Machine-learning estimates for possibly hypothetical materials.

When GaCuSrSe₃ (P2₁/m, monoclinic) is calculated with ML-r2SCAN+rVV10 shifted to the HSE06 gap, the estimated offset of the absorption onset above the band gap is 0.333 eV.
When Sr2S3 (Pnma) is calculated with ML-r2SCAN+rVV10 shifted to the HSE06 gap, the estimated offset of the absorption onset above the band gap is 0.353 eV.
When PbMoAl₃O₈ (P-6, hexagonal) is calculated with ML-r2SCAN shifted to the HSE06 gap, the estimated offset of the absorption onset above the band gap is 0.171 eV.
We ran ML-r2SCAN+rVV10 shifted to the HSE06 gap on Ag₄FeAlLa₂O₈ (P-1, triclinic) and found that its estimated offset of the absorption onset above the band gap is 0.384 eV.
We ran ML-r2SCAN+U shifted to the HSE06 gap on Al₈O₂₁ (P-1, triclinic) and found that its estimated offset of the absorption onset above the band gap is 0.318 eV.
When RbAg2Cl3 (Cmcm) is calculated with ML-r2SCAN+rVV10 shifted to the HSE06 gap, the estimated offset of the absorption onset above the band gap is 0.450 eV.
When AgTlK₂Cl₄ (P6₃/mmc, hexagonal) is calculated with ML-r2SCAN shifted to the HSE06 gap + SOC, the estimated offset of the absorption onset above the band gap is 0.214 eV.
We ran ML-r2SCAN shifted to the HSE06 gap on SrKCsO₂ (I4mm, tetragonal) and found that its estimated offset of the absorption onset above the band gap is 0.410 eV.